Surrogate-model predictions

With ML-estimated r²SCAN+rVV10, we obtain for P63/mmc Ta2GaC (0001) on Pnma YFeO3 (110) (remark: this method failed a lab check: work of separation) an ideal work of separation (W_sep) of 3.21 J m-2. With ML-estimated r²SCAN+rVV10, we obtain for P213 PtAl (111) on P-3m1 SiTe2 (10-10) an ideal work of separation (W_sep) of 2.03 J m-2. With ML-estimated r²SCAN+rVV10, we obtain for P-3m1 Co2AlSi2 (0001) on P6/mmm LaZn5 (10-10) an ideal work of separation (W_sep) of 2.66 J m-2. Calculations on P4/mbm Mo3B2 (201) on P42/mnm CrO2 (110) with ML-estimated r²SCAN+rVV10 yield an ideal work of separation (W_sep) of 2.66 J m-2.